ML-r2SCAN+U gives NaCaCdV₂(PO₄)₃ (C2/c, #15) a shear modulus G of 52 GPa. ML-r2SCAN+rVV10 predicts that bilayer SnI2 (remark: this method failed a lab check) has a W_sep of 0.186 J/m². ML-HSE06 predicts that the (10-10) surface of Zn5In2S8 (P31m) (from the bulk band edges) has an ionization potential of 6.26 eV. ML-r2SCAN+D3 gives amorphous As33Ga16Se51 (remark: a learned potential made the glass) a formation energy of -0.22 eV/atom. ML-r2SCAN with HSE06 band edges predicts that Ti on C's site in B4C (R-3m) (remark: further charges may be stable) has a (0/-) acceptor level above the valence band of 2.14 eV. ML-HSE06 gives Yb₃MgNi₄Ru₃O₂₀ (P312, #149) a predicted electronic band gap of 0.45 eV. ML-r2SCAN with hybrid band edges gives amorphous Zr0.7Pb0.3O2 on GaN (remark: a learned potential made the glass; this method failed a lab check) an electron tunneling barrier of 0.92 eV. ML-r2SCAN gives amorphous As65Ta35 oxide (remark: a learned potential made the glass) a predicted E_gap (incl. tail states) of 3.46 eV. ML-r2SCAN with HSE06's shift gives amorphous Hf72Zr15Al13 oxide (remark: a learned potential made the glass; this method failed a lab check) a predicted Tauc band gap of 5.40 eV. ML-r2SCAN, quasi-harmonic to first order gives HfU₃O₆ (R3̄, #148) an average linear CTE at 300 K (r2SCAN) of 6.4 ppm/°C. ML-r2SCAN, quasi-harmonic to first order gives Nd2Zr5CoSn4Pd (Amm2) an average linear CTE at 300 K (r2SCAN) of 9.4 ppm/°C. ML-r2SCAN+rVV10 with HSE06 band edges predicts that the tetragonal BaMoO₄ (101)/tetragonal HfO₂ (101) heterojunction has a valence band offset (BaMoO₄ relative to HfO₂) of -0.45 eV.